Estimates for ideal, clean interfaces

ML-predicted r2SCAN+rVV10 run on cubic BaNbO3(100)/cubic AgBr(100) stack (remark: this method failed a lab check: work of separation) finished: work of separation = 1.28 J/m²
ML-predicted r2SCAN+rVV10 run on tetragonal VNi3(001)/cubic TbZn(110) stack finished: work of separation = 3.63 J/m²
ML-predicted r2SCAN+rVV10 run on tetragonal RuO2(110)/orthorhombic WP2(021) stack finished: work of separation = 1.97 J/m²
ML-predicted r2SCAN+rVV10 run on Ag(001) coating on YTaO4(−111) (M′-fergusonite structure) (remark: this method failed a lab check: a work of adhesion's change between two substrates) finished: work of separation = 0.66 J/m²
ML-predicted r2SCAN+rVV10 run on tetragonal SrGa4(112)/cubic YSb(100) stack finished: work of separation = 1.08 J/m²
ML-predicted r2SCAN+rVV10 run on Fm-3m Pb(100) on Pm-3m TbMg(100) finished: work of separation = 2.04 J/m²
ML-predicted r2SCAN+rVV10 run on P63/mmc LaSeF(0001) on Fm-3m BaF2(111) finished: work of separation = 0.85 J/m²
ML-predicted r2SCAN+rVV10 run on P63/mmc ZrNi3(10-11) on P63/mmc Ho(0001) finished: work of separation = 4.05 J/m²